Estimates, from a fitted model

# ML-estimated highest optical phonon frequency [cm⁻¹]; ML-estimated thermal conductivity κ [W/(m K)]; ML-estimated formation enthalpy [eV/atom]; ML-estimated shear modulus [gigapascals]; ML-estimated average volume per atom [Å³]
Ba₂O₇Sb₂ (#74), 779 3.1 -2.40 76 14.6
FeGe₂O₅, 844 5.1 -1.86 70 10.8
Ge₄La₂LiP₂, 382 8 -0.83 40 21
NdCa2O5 (Pbam), 722 2.7 -2.94 55 13.9
Sr₂Fe₀.₆Ni₀.₄TeO₆, 758 2.8 -2.30 59 12.5
FeIO (#59), 574 4.4 -1.05 19 21
titanium diarsenide, 311 5.9 -0.71 79 16.8
F₆Li₂Re, 671 2.1 -2.70 27 11.1
Al0.77In0.23N, 779 20 -1.25 100 11.4
Fe₃P₀.₂₇S₀.₇₃, 459 2.3 -0.24 49 12.4
Sr2CdMoO6, 805 2.1 -2.49 49 13.6
Cu₃Li₆O₂₅S₈Sb₂, 1148 1.9 -1.59 19 13.1
BaHg₄Se₅, 206 0.36 -0.66 16 29
Zn3O4, 653 9 -1.50 46 11.3
Mg2As1.72P0.28O7, 1093 4.0 -2.27 54 11.7
Co₀.₇₉Mn₀.₂₁O₆Sr₂Te, 746 2.5 -2.31 56 12.6